Estimated by a model fitted to DFT

{"compound": "monoclinic HfO₂", "system": "barium–carbon defect pair (Ba_Hf–Cᵢ)", "method": "ML-predicted HSE", "remark": "shallow levels aren't counted", "trap level Et − Ev (-/2-) [eV]": 3.51}
{"compound": "alpha-quartz GeO₂", "space_group": "P3₁21", "system": "copper–carbon defect pair (Cu_Ge–Cᵢ)", "method": "estimated HSE", "remark": "shallow levels aren't counted", "trap depth Ec − Et (-/2-) [eV]": 1.18}
{"compound": "hexagonal BN", "space_group": "P6₃/mmc", "system": "copper diffusing interstitially, -1 charge state", "method": "surrogate r²SCAN", "migration barrier [eV]": 0.16}
{"compound": "monoclinic ZrO₂", "space_group": "P2₁/c", "system": "indium–scandium defect pair (In_Zr–Sc_Zr)", "method": "estimated HSE", "binding energy of the complex (Fermi energy at the conduction band edge, positive = bound) [eV]": -0.14}
{"compound": "romarchite (SnO)", "system": "copper–gallium defect pair (Cu_Sn–Ga_Sn)", "method": "ML-HSE", "binding energy of the complex ((Cu_Sn–Ga_Sn)× from Cu_Sn× + Ga_Sn×, positive = bound) [eV]": 0.42}
{"compound": "β-Si₃N₄", "system": "barium–potassium defect pair (Ba_Si–Kᵢ)", "method": "estimated HSE", "remark": "shallow levels aren't counted", "trap level Et − Ev (0/-) [eV]": 1.84}
{"compound": "wurtzite GaN", "space_group": "P63mc", "system": "Mg on Ga's site next to interstitial C", "method": "ML-predicted HSE", "binding energy of the complex (Fermi energy at mid-gap, positive = bound) [eV]": 1.08}
{"compound": "WS2", "space_group": "P63/mmc", "system": "Ge migration by the interstitial mechanism, bulk 2H, charge +2", "method": "surrogate r²SCAN", "migration barrier [eV]": 1.43}
{"compound": "α-Al2O3", "space_group": "R-3c", "system": "Na on Al's site next to interstitial K", "method": "ML-estimated HSE", "binding energy of the complex (Fermi energy at the conduction band edge, positive = bound) [eV]": 0.54}
{"compound": "ZnTe", "space_group": "F-43m", "system": "P migration by the interstitial mechanism, zinc-blende, charge 0", "method": "ML-HSE", "migration barrier [eV]": 0.6}
{"compound": "3C-SiC", "space_group": "F4̄3m", "system": "boron–germanium defect pair (B_C–Ge_Si)", "method": "ML-predicted HSE", "remark": "shallow levels aren't counted", "trap depth Ec − Et (0/-) [eV]": 1.46}
{"compound": "zinc-blende GaAs", "space_group": "F-43m", "system": "Ca on Ga's site next to Si on As's site", "method": "surrogate HSE", "binding energy of the complex ((Ca_Ga–Si_As)′′ from Ca_Ga′ + Si_As′, positive = bound) [eV]": -0.67}
{"compound": "gallium phosphide GaP", "system": "tellurium–iron defect pair (Te_P–Feᵢ)", "method": "surrogate HSE", "binding energy of the complex (Fermi energy at mid-gap, positive = bound) [eV]": 0.03}
{"compound": "C", "space_group": "Fd3̄m", "system": "carbon–iron defect pair (Cᵢ–Feᵢ)", "method": "ML-HSE", "remark": "shallow levels aren't counted", "trap level Et − Ev (+/0) [eV]": 2.64}
{"compound": "indium gallium zinc oxide InGaZnO₄", "space_group": "P2/m", "system": "iron–germanium defect pair (Fe_Ga–Ge_In), ordered alloy structure", "method": "ML-estimated HSE", "binding energy of the complex ((Fe_Ga–Ge_In)• from Fe_Ga× + Ge_In•, positive = bound) [eV]": 0.01}
{"compound": "C-type Y₂O₃", "system": "fluorine–titanium defect pair (F_O–Ti_Y)", "method": "ML-HSE", "binding energy of the complex ((F_O–Ti_Y)× from F_O• + Ti_Y′, positive = bound) [eV]": 0.7}
{"compound": "Ga2O3", "space_group": "C2/m", "system": "W migration by the interstitial mechanism, β-phase, charge +2", "method": "surrogate HSE", "migration barrier [eV]": 1.34}
{"compound": "rutile SnO₂", "system": "magnesium–sodium defect pair (Mg_Sn–Na_Sn)", "method": "ML-HSE", "binding energy of the complex (Fermi energy at the valence band edge, positive = bound) [eV]": 1.42}
{"compound": "Si", "system": "complex of interstitial copper and interstitial vanadium", "method": "surrogate HSE", "binding energy of the complex (Fermi energy at mid-gap, positive = bound) [eV]": 0.18}
{"compound": "hafnium zirconium oxide HfZrO₄", "space_group": "Pc", "system": "manganese–yttrium defect pair (Mn_Hf–Y_Zr), ordered alloy structure", "method": "estimated HSE", "binding energy of the complex ((Mn_Hf–Y_Zr)′′ from Mn_Hf′ + Y_Zr′, positive = bound) [eV]": -0.01}
{"compound": "AlN", "space_group": "P63mc", "system": "Hf migration by the interstitial mechanism, wurtzite, charge +4", "method": "estimated r²SCAN", "migration barrier [eV]": 1.86}
{"compound": "sinoite (Si₂N₂O)", "system": "titanium–chromium defect pair (Ti_Si–Crᵢ)", "method": "ML-estimated HSE", "binding energy of the complex ((Ti_Si–Crᵢ)• from Ti_Si× + Crᵢ•, positive = bound) [eV]": 0.44}
{"compound": "anatase (TiO₂)", "system": "hafnium–phosphorus defect pair (Hf_Ti–P_O)", "method": "ML-predicted HSE", "binding energy of the complex ((Hf_Ti–P_O)••••• from Hf_Ti× + P_O•••••, positive = bound) [eV]": -0.05}
{"compound": "2H-WSe₂", "space_group": "P6₃/mmc", "system": "carbon–magnesium defect pair (C_Se–Mg_W)", "method": "ML-estimated HSE", "remark": "shallow levels aren't counted", "trap depth Ec − Et (-/2-) [eV]": 0.62}
{"compound": "2H-MoS2", "space_group": "P63/mmc", "system": "Be on Mo's site next to Y on Mo's site", "method": "ML-predicted HSE", "binding energy of the complex ((Be_Mo–Y_Mo)′ from Be_Mo× + Y_Mo′, positive = bound) [eV]": 1.32}
{"compound": "fluorite-type CaF₂", "space_group": "Fm3̄m", "system": "antimony diffusing interstitially, +1 charge state", "method": "ML-estimated r²SCAN", "migration barrier [eV]": 1.16}
{"compound": "Ge", "system": "cobalt–sulfur defect pair (Co_Ge–S_Ge)", "method": "ML-estimated HSE", "remark": "shallow levels aren't counted", "trap level Et − Ev (+/0) [eV]": 0.55}
{"compound": "α-quartz SiO₂", "system": "yttrium–zinc defect pair (Y_Si–Zn_Si)", "method": "ML-estimated HSE", "binding energy of the complex ((Y_Si–Zn_Si)′′′ from Y_Si′ + Zn_Si′′, positive = bound) [eV]": -1.76}
{"compound": "CuAu-type InGaAs₂", "system": "chlorine–sulfur defect pair (Cl_As–S_As), ordered alloy structure", "method": "ML-predicted HSE", "binding energy of the complex (neutral pair from neutral constituents, positive = bound) [eV]": 0.26}
{"compound": "hafnon (HfSiO₄)", "system": "germanium–tin defect pair (Ge_Hf–Sn_Hf)", "method": "ML-predicted HSE", "remark": "shallow levels aren't counted", "trap level Et − Ev (0/2-) [eV]": 4.82}
{"compound": "zincblende SiGe", "space_group": "F4̄3m", "system": "copper–fluorine defect pair (Cu_Ge–F_Si), ordered alloy structure", "method": "ML-predicted HSE", "remark": "shallow levels aren't counted", "trap depth Ec − Et (0/-) [eV]": 0.13}
{"compound": "wurtzite BeO", "space_group": "P6₃mc", "system": "lithium–nickel defect pair (Li_Be–Niᵢ)", "method": "surrogate HSE", "remark": "shallow levels aren't counted", "trap level Et − Ev (0/-) [eV]": 5.59}